We used a machine-learned model to estimate what the named method would give for every value below; these are not calculations or measurements. Some random noise has been added.

For a defect pair of F at an interstitial site and Pt at a substitutional site in silicon-I, ML-predicted HSE06 gives the binding energy (positive if they attract) (between neutral defects) as 1.2 eV.
Entry for Bi on In's site next to H on O's site in InGaZnO4 (P2/m, an ordered alloy): ML-predicted HSE06 binding energy (positive if they attract) (between neutral defects) = 1.85 eV.
In ML-predicted r²SCAN+rVV10, the relaxed interfacial work of separation associated with an overlayer of Ag (111) on OsB₂ (210) (ruthenium diboride structure) with 5.0e14 Ti atoms per square centimetre at the buried interface (remark: this method has passed no lab check, and failed one on pairs that react) is 2.49 J/m2.
The value we adopt for the ML-predicted r2SCAN interface segregation energy of the Cr₃Si (A15)/Si (100) heterointerface hosting Zn on the Si sublattice (remark: an idealized interface) is -2.5 eV.
The ML-predicted HSE06 data give the pairing energy (neutral defects, positive if bound) for the (Sc$_{i}$ + Fe$_{i}$) complex in alpha-quartz SiO$_2$ (No. 154) as 1.1 eV.
This section concerns one Nb atom in an interstitial position placed at the Au-on-Si (100) interface (remark: an idealized interface), whose segregation energy per dopant atom in ML-predicted r2SCAN is -1.6 eV.
With ML-predicted r2SCAN, the segregation energy (best interface site versus semiconductor bulk, negative values favour pile-up) for a single Zn atom replacing Si at the interface that Si (100) forms with Ba (remark: an idealized interface) is -2.0 eV.
If ML-predicted HSE06 is used for a nearest-neighbor Y_Ce–H_O pair in ceria (CeO2), the resulting pair binding energy (> 0 is attractive) for neutral defects is -0.2 eV.
